# Properties predicted by machine learning for materials that may not exist (not calculations)

A (001) slab of O₂Cd₅In₃ (space group P4/mmm) was studied in ML-DFT-r2SCAN, where its energy of sulfur adsorption with the regularized-restored SCAN (r²SCAN) functional equals -0.40 eV.
Within an ML model of a dielectric-dependent hybrid + SOC, the KSb₀.₂₅Nb₀.₇₅O₃/AgNbO₃ heterojunction, strained to GdScO₃ (001) (remark: this method failed a lab check) is found to have an E_v(KNb₀.₇₅Sb₀.₂₅O₃) - E_v(AgNbO₃) of -0.98 eV.
Within ML-r2SCAN+rVV10 with HSE06 band edges, the cubic BaSe(100)/cubic SrTiO₃(110) heterojunction is found to have an E_v(BaSe) - E_v(SrTiO₃) of 1.93 eV.
Within ML-r2SCAN, quasi-harmonic to first order, KSb₃O₈ (space group P2₁/c) is found to have a direction-averaged linear expansion coefficient α_L(300 K) computed with the r2SCAN functional of 6.8 10⁻⁶/K.
BaCe₃ZrTe₆O₂₁ (space group Ima2) was studied in ML-DFT-r2SCAN, where its m_h equals 2.62 m₀.
Within ML-DFT-r2SCAN, amorphous Zr₀.₄P₀.₃Hf₀.₃O₁.₄₈N₀.₄₄ (remark: a learned potential made the glass) is found to have a low-frequency dielectric constant of 16.8.
Within ML-r2SCAN+U, CuMn₄O₈ (copper manganese oxide) (space group C2/m) (remark: without LO-TO splitting) is found to have a highest optical phonon frequency at Γ of 635 cm^-1.
intermetallic Co₄PdGa₃ (space group Im3̄m) was studied in ML-DFT-r2SCAN, where its elastic shear modulus equals 81 GPa.
Zr2YAu2 (space group I4/mmm) was studied in ML-r2SCAN+rVV10, where its predicted E_g equals 0.00 eV.
Within ML-DFT-r2SCAN, amorphous SiO₂-P₂O₅-ZrO₂ (molar ratio 65.4:23.5:11.1) (remark: a learned potential made the glass) is found to have a low-frequency dielectric constant of 4.91.
Within ML-r2SCAN+rVV10, the Al₃Sc(111)/LiYF₄(112) interface (remark: this method failed a lab check) is found to have a reversible work per unit area to separate the interface into two free surfaces of 0.51 J/m^2.
Within ML-HSE06 + SOC, the Ga₀.₉₃₇₅Al₀.₀₆₂₅As/Ga₀.₆₂₅In₀.₃₇₅As heterojunction, strained to GaAs (001) (remark: this method failed a lab check) is found to have an E_c(In₀.₃₇₅Ga₀.₆₂₅As) - E_c(Al₀.₀₆₂₅Ga₀.₉₃₇₅As) of -0.36 eV.
O vacancy (V_O) diffusion in In₃O₄ (indium oxide) (space group P1) (path: the easiest) was studied in ML-r2SCAN on a learned potential's paths, where its activation barrier for hopping equals 0.84 eV.
ZnGeP₂O₈ (space group Cmc2₁) was studied in ML-DFT-HSE06, where its predicted E_g equals 5.28 eV.
Within ML-DFT-HSE06, interstitial O in Li3AgO2 (space group Ibam) (remark: further charges may be stable) is found to have an E(0/-1) - E_VBM of 1.38 eV.
BaTiNb₂O₈ (barium titanium niobium oxide) (space group Cm) was studied in ML-r2SCANh, where its ΔE_f equals -3.16 eV/atom.
Within an ML model of the study of a defect (r2SCAN, against HSE06's band edges), a H interstitial defect (Hᵢ) in magnesium heptaboride (space group Imma) (remark: further charges may be stable) is found to have a mid-gap defect formation energy in the most favourable chemical-potential limit of 1.02 eV.
Within ML-DFT-r2SCAN, La₂CuZnAs₂O₂ (space group P4̄m2) is found to have a predicted E_g of 0.00 eV.
A (112) slab of HfGa₂Si (hafnium gallium silicide) (space group I4̄m2) was studied in ML-BEEF-vdW, on RPBE's structures, where its E_ads(H) from BEEF-vdW equals -0.21 eV.
the cubic NbN(100)/tetragonal Sr₄As₂O(001) contact was studied in ML-r2SCAN+rVV10 with HSE06 band edges (remark: this method failed a lab check), where its electron injection barrier equals 0.28 eV.
Within ML-DFT-r2SCAN, amorphous SiO2/HfO2 with an oxide layer of 75% Tc and 25% Zr (remark: a learned potential made the glass; this method failed a lab check; the HfO2 is largely crystalline) is found to have a ΔV_th of -0.179 V.
A (101) slab of Y₄N₅ (yttrium nitride) (space group C2/m) was studied in ML-DFT-r2SCAN, where its specific surface energy equals 1.03 J/m^2.
Within ML-r2SCAN+D3, amorphous Ge₅₁S₄₀Sb₉ (remark: a learned potential made the glass) is found to have an energy of formation of -0.09 eV/atom.
Within ML-DFT-r2SCAN, a (106) slab of Ag₂V₃SeS₆ (space group Amm2) is found to have an energy of chlorine adsorption with the regularized-restored SCAN (r²SCAN) functional of -0.60 eV.
TaZnNi₂Ir₂Rh₂ (space group Cmmm) was studied in ML-DFT-r2SCAN, where its bare plasma frequency ω_pl equals 3.94 eV.
Sr₃GeO₄ (space group Pnma) was studied in ML-DFT-HSE06, where its predicted E_g equals 3.40 eV.
Within ML-r2SCAN+rVV10 and HSE06, CsMnSb (cesium manganese antimonide) (space group P4/nmm) is found to have a clamped-ion dielectric permittivity ε(∞) of 7.23.
Within ML-r2SCAN, quasi-harmonic to first order, La₆Y₆Al₄CuAu (space group Pmmn) is found to have a direction-averaged linear expansion coefficient α_L(300 K) computed with the r2SCAN functional of 10.6 10⁻⁶/K.
Within ML-r2SCAN+rVV10, the (101) surface of AgCd2AlTe4 (space group I-42m) (from the bulk band edges) is found to have an ionization energy of 5.42 eV.
Within ML-DFT-r2SCAN, amorphous CaO-SiO₂ (molar ratio 79:21) (remark: a learned potential made the glass) is found to have a low-frequency dielectric constant of 12.0.
HfN on 4H-SiC(0001) was studied in ML-r2SCAN with HSE06 band edges (remark: this method failed a lab check), where its electron injection barrier equals 1.44 eV.
Within ML-DFT-HSE06, Li₃GaSiO₅ (space group Pna2₁) is found to have a clamped-ion dielectric permittivity ε(∞) of 2.69.